{"formula": "VH₂(111) [Fm3̄m] covered by Zr(0001) [P6₃/mmc]", "xc": "ML-r2SCAN+rVV10", "remark": "this method failed a lab check", "work of separation [J/m^2]": 3.45}
{"formula": "amorphous Ti65Zr31B4", "xc": "ML-r2SCAN", "remark": "a learned potential made the glass", "mass density [g/cm3]": 5.30}
{"formula": "Zr₁₄NpRu₄N₁₃", "sg": "P4₂/mnm", "case": "(101)-oriented surface", "xc": "ML-r2SCAN", "E_vac − E_F [eV]": 3.03}
{"formula": "amorphous SiO₂/HfO₂ interface with 10.9×10¹⁴ cations per cm² (50% W, 50% La) added as an oxide layer", "xc": "ML-r2SCAN", "remark": "a learned potential made the glass; this method failed a lab check; the HfO2 is largely crystalline", "threshold voltage shift [V]": -0.414}
{"formula": "V(110) in contact with HfSiO₄(101)", "xc": "ML-r2SCAN+rVV10 with HSE06 band edges", "n-type Schottky barrier height [eV]": 2.61}
{"formula": "AuGa2 on ZnO(10-10)", "xc": "ML-r2SCAN", "interface energy per unit area [J/m^2]": 0.67}
{"formula": "NbSbO₄", "sg": "Pnna", "xc": "ML-r2SCAN", "m_h* [m0]": 3.08}
{"formula": "SrCrFe₃CuF₁₅", "sg": "P1̄", "xc": "ML-r2SCAN+U", "m_e* [m0]": 10.8}
{"formula": "Ag₄Sn₇RuAu₁₂", "sg": "Ama2", "case": "(100)-oriented surface", "xc": "ML-r2SCAN", "E_vac − E_F [eV]": 4.62}
{"formula": "Ti₈Cu₇NiGe₄O₃₂", "sg": "C2/m", "xc": "ML-HSE06, on the structure from r2SCAN+U", "high-frequency dielectric constant ε_∞": 5.12}
{"formula": "NaCoGe2O6", "sg": "C2/m", "case": "Na vacancy, in the growth that favours it most", "xc": "ML-r2SCAN with HSE06 band edges", "remark": "further charges may be stable", "formation energy ΔE_f with the Fermi level at the center of the bandgap [eV]": 1.00}
{"formula": "Na₂BaZrTi₂O₇F₂", "sg": "P2₁/c", "xc": "ML-r2SCAN", "m_h* [m0]": 2.96}
{"formula": "In5Bi3", "sg": "I4/mcm", "xc": "ML-r2SCAN+rVV10", "remark": "without LO-TO splitting", "ω_max(Γ) [cm⁻¹]": 129}
{"formula": "HfTiCSb", "sg": "P6₃mc", "xc": "ML-r2SCAN", "enthalpy of formation [eV atom⁻¹]": -0.79}
{"formula": "MnGeI₄", "sg": "C2/m", "case": "(100)-oriented surface", "xc": "ML-r2SCAN+rVV10", "valence band maximum below the vacuum level [eV]": 5.94}
{"formula": "RbSrMnBr₅", "sg": "C2/c", "xc": "ML-r2SCAN+U+rVV10", "m_e* [m0]": 0.44}
{"formula": "Al₃Sc(111) in contact with Sb₂O₃(100)", "xc": "ML-r2SCAN+rVV10", "remark": "this method failed a lab check", "work of separation [J/m^2]": 0.40}
{"formula": "Sb2CuTe4", "sg": "P21", "xc": "ML-r2SCAN+rVV10", "enthalpy of formation [eV atom⁻¹]": -0.07}
{"formula": "ZrSc₂SiSb₂Se₁₂", "sg": "P1̄", "xc": "ML-r2SCAN and r2SCAN+rVV10", "static k value": 18.5}
{"formula": "a-Si₅₈Sb₁₄Te₂₈", "xc": "ML-r2SCAN+D3", "remark": "a learned potential made the glass", "estimated band gap (tail states excluded) [eV]": 1.26}
{"formula": "interface of Ba₀.₅Sr₀.₅TiO₃ with KTaO₃, strained to YInO₃ (001)", "xc": "an ML model of a dielectric-dependent hybrid + SOC", "remark": "this method failed a lab check", "barrier height for holes going from Ba₀.₅Sr₀.₅TiO₃ to KTaO₃ [eV]": 0.37}
{"formula": "ScSbSe₃", "sg": "P2₁/m", "xc": "ML-r2SCAN+rVV10", "remark": "without LO-TO splitting", "ω_max(Γ) [cm⁻¹]": 271}
{"formula": "AgNbMoS₄", "sg": "I222", "case": "(001)-oriented surface", "xc": "ML-r2SCAN+rVV10", "γ_surf [J/m^2]": 0.63}
{"formula": "Ga₂AlO₄", "sg": "C2/m", "xc": "ML-r2SCAN", "estimated bandgap [eV]": 3.47}
{"formula": "NaTaO3/PbTi0.25Ge0.75O3 on AgTaO3(001)", "xc": "an ML model of a dielectric-dependent hybrid + SOC", "remark": "this method failed a lab check", "barrier height for electrons going from NaTaO₃ to PbTi₀.₂₅Ge₀.₇₅O₃ [eV]": -0.49}
{"formula": "Li₂HgZrF₈", "sg": "I4̄", "xc": "ML-HSE06", "estimated bandgap [eV]": 6.01}
{"formula": "MoTe₂(0001) [P6₃/mmc] covered by Ta₃Al₂C(110) [P4₁32]", "xc": "ML-r2SCAN+rVV10", "remark": "this method failed a lab check", "work of separation [J/m^2]": 1.10}
{"formula": "CaTa₂Al₂GaN₇", "sg": "Pnnm", "xc": "ML-r2SCAN", "m_e* [m0]": 0.68}
{"formula": "Zn0.3125Cd0.6875Se/GaAs0.6875Sb0.3125 on GaAs(001)", "xc": "ML-HSE06 + SOC", "remark": "this method failed a lab check", "barrier height for holes going from Zn₀.₃₁₂₅Cd₀.₆₈₇₅Se to GaAs₀.₆₈₇₅Sb₀.₃₁₂₅ [eV]": -1.14}
{"formula": "IrPd electrode on a-ZrO₂, with 2 interfacial O atoms per nm²", "xc": "ML-r2SCAN", "remark": "a learned potential made the glass", "ideal work of separation with unrelaxed surfaces [J/m^2]": 2.03}
{"formula": "CsPbBr₃(110) [Pm3̄m] covered by Na₄OI₂(001) [I4/mmm]", "xc": "ML-r2SCAN+rVV10", "remark": "this method failed a lab check", "work of separation [J/m^2]": 0.21}
{"formula": "Zn₂Ti₃O₈", "sg": "P6₃mc", "xc": "ML-r2SCANh", "high-frequency dielectric constant ε_∞": 4.80}